Estimates, from a fitted model

props['CeMg2']['ML-estimated second-order elastic constant C33'] = '62 GPa'